Machine-learning estimates, not calculations

Within ML-predicted HSE06, a complex of zirconium on the gallium site and zirconium replacing a gallium atom in beta-Ga2O3 (space group C2/m) is found to have a binding energy for Zr_Ga(+1) + Zr_Ga(+1) → Zr_Ga–Zr_Ga(+2) of -0.31 eV. Within estimated HSE06, W on La's site next to a vacancy of La in hexagonal La2O3 is found to have a complex binding energy with E_F at mid-gap of 1.66 eV.